Output of a DFT surrogate for real and hypothetical materials (not calculations).

At the ML-r2SCAN level, a (110)-oriented surface of Sb5Rh3 [I4/mcm] shows a work function φ of 4.64 eV.